Surrogate-model predictions

formula	functional	remark	work of separation [J/m²]
Fm-3m ThSe(100) on I4/mmm OsAl2(001)	ML-predicted r²SCAN+rVV10	this method failed a lab check: work of separation	1.59
Pm-3m KHgF3(110) on Pmn21 Cu2MgSiS4(010)	ML-predicted r²SCAN+rVV10	-	0.65
Fm-3m TiN (100) on Immm Rb2PtS2 (011)	ML-predicted r²SCAN+rVV10	this method failed a lab check: work of separation	0.48
P63/mmc Cd(0001) on F-43m CdTe(111)B	ML-predicted r²SCAN+rVV10	this method failed a lab check: work of separation	0.65